Neural-network predictions for materials that may not exist (not first-principles results):

| Crystal | Symmetry | Functional | Electron mass (in the ab plane) [m_e] |
|---|---|---|---|
| PbTlInBr6 | P-3m1 | ML-r2SCAN+rVV10 | 0.81 |
| RbVF3 | P63/mmc | ML-r2SCAN+U+rVV10 | 0.58 |
| Yb2(CN2)3 | R-3c | ML-DFT-r2SCAN | 25.2 |
| Ca3HfSe2F6 | P-3m1 | ML-r2SCAN+rVV10 | 0.91 |
| NaTlK2Cl6 | R3 | ML-r2SCAN+rVV10 | 1.20 |
| LiBaSbCl6 | P312 | ML-r2SCAN+rVV10 | 1.35 |
| Cs2HfTe3O12 | R-3m | ML-DFT-r2SCAN | 0.44 |
| Na3NiZn2F9 | P-3m1 | ML-DFT-r2SCAN | 2.55 |